Surrogate-model predictions

* Pnma Ir2Si(001) on P6222 NbSi2(10-11): ML-estimated r2SCAN+rVV10 ideal work of separation (W_sep) 4.02 J/m²
* Pt2B(0001)/Co2FeAl(111): ML-estimated r2SCAN+rVV10 ideal work of separation (W_sep) 4.18 J/m²
* ZrGe(110)/LaOBr(001): ML-estimated r2SCAN+rVV10 (remark: this method failed a lab check: work of separation) ideal work of separation (W_sep) 0.47 J/m²
* ScGe(001)/Al(111): ML-estimated r2SCAN+rVV10 ideal work of separation (W_sep) 1.85 J/m²